Surrogate-model predictions

{"formula": "C15 YPt2(110) deposited on tetragonal MgF2(100)", "xc": "ML-predicted r²SCAN+rVV10", "remark": "this method failed a lab check: work of separation", "work of separation [J/m²]": 1}